Machine-learning estimates, not calculations

When Cu3Au(111) on MoC(10−11) (tungsten carbide structure) is calculated with ML-predicted r²SCAN+rVV10 (remark: this method has passed no lab check, and failed one on pairs that react), the interfacial work of separation is 3 J/m^2. When monoclinic CoGe(100) with a tetragonal Ti5Te4(110) overlayer is calculated with ML-predicted r²SCAN+rVV10, the interfacial work of separation is 1.35 J/m^2. We ran ML-predicted r²SCAN+rVV10 on cubic BaO(100) with an orthorhombic Pb2OClF(010) overlayer and found that its interfacial work of separation is 0.33 J/m^2. When Pnnm Pd2B(010) on F-43m BP(110) is calculated with ML-predicted r²SCAN+rVV10 (remark: this method failed a lab check: work of separation), the interfacial work of separation is 2.49 J/m^2. When tetragonal Sr2TiO4(110) with a cubic LaH2(111) overlayer is calculated with ML-predicted r²SCAN+rVV10 (remark: this method failed a lab check: work of separation), the interfacial work of separation is 1.26 J/m^2. When I4/mmm TiH2(101) on Cmcm ZrSi2(010) is calculated with ML-predicted r²SCAN+rVV10, the interfacial work of separation is 2.61 J/m^2. We ran ML-predicted r²SCAN+rVV10 on hexagonal Hf(10-11) with an AlB2-type YSi2(10-11) overlayer and found that its interfacial work of separation is 3.12 J/m^2. We ran ML-predicted r²SCAN+rVV10 on trigonal BaMg2Bi2(0001) with a cubic TmMg(110) overlayer (remark: this method failed a lab check: work of separation) and found that its interfacial work of separation is 1.3 J/m^2. When Os(0001)/Nb2C(01−11) is calculated with ML-predicted r²SCAN+rVV10 (remark: this method has passed no lab check, and failed one on pairs that react), the interfacial work of separation is 4.8 J/m^2. When Pt(001) on TaN(110) (rock salt structure) is calculated with ML-predicted r²SCAN+rVV10 (remark: this method has passed no lab check, and failed one on pairs that react), the interfacial work of separation is 4.5 J/m^2. We ran ML-predicted r²SCAN+rVV10 on perovskite YScO3(110) with a rhombohedral Ga2O3(01-12) overlayer and found that its interfacial work of separation is 2.18 J/m^2. We ran ML-predicted r²SCAN+rVV10 on trigonal HfSe2(0001) with an orthorhombic MoP2(010) overlayer (remark: this method failed a lab check: work of separation) and found that its interfacial work of separation is 0.28 J/m^2. When tetragonal SrAu2O4(112) with a hexagonal WSe2(0001) overlayer is calculated with ML-predicted r²SCAN+rVV10, the interfacial work of separation is 0.39 J/m^2. We ran ML-predicted r²SCAN+rVV10 on cubic CdS(111)A with a trigonal Ge2As2Te5(0001) overlayer and found that its interfacial work of separation is 0.33 J/m^2. We ran ML-predicted r²SCAN+rVV10 on monoclinic ZrTe3(10-1) with a cubic LuPd(110) overlayer and found that its interfacial work of separation is 1.89 J/m^2. We ran ML-predicted r²SCAN+rVV10 on P6/mmm ZrB2(11-20) on R-3m CuAlO2(01-12) (remark: this method failed a lab check: work of separation) and found that its interfacial work of separation is 1.73 J/m^2. We ran ML-predicted r²SCAN+rVV10 on orthorhombic Sr3GeO(010) with an α-Al(100) overlayer (remark: this method failed a lab check: work of separation) and found that its interfacial work of separation is 1.21 J/m^2. When cubic TiPtSn(110) with a hexagonal TiB2(10-12) overlayer is calculated with ML-predicted r²SCAN+rVV10 (remark: this method failed a lab check: work of separation), the interfacial work of separation is 3.53 J/m^2. When tetragonal AlInP2(100) [zincblende (110)] with a tetragonal Mo2B(001) overlayer is calculated with ML-predicted r²SCAN+rVV10 (remark: this method failed a lab check: work of separation), the interfacial work of separation is 3.06 J/m^2. We ran ML-predicted r²SCAN+rVV10 on orthorhombic NbB(111) with an orthorhombic PdGe(101) overlayer and found that its interfacial work of separation is 3.26 J/m^2. We ran ML-predicted r²SCAN+rVV10 on cubic YIr2(100) with a tetragonal Nb3Si2(100) overlayer and found that its interfacial work of separation is 4.33 J/m^2. We ran ML-predicted r²SCAN+rVV10 on hexagonal C(0001) with a C40 NbGe2(10-10) overlayer and found that its interfacial work of separation is 0.8 J/m^2. When cubic YH2(111) with a hexagonal Dy(0001) overlayer is calculated with ML-predicted r²SCAN+rVV10, the interfacial work of separation is 1.99 J/m^2. When P63/mmc Sr(10-10) on Fd-3m LiZn(111) is calculated with ML-predicted r²SCAN+rVV10, the interfacial work of separation is 0.95 J/m^2.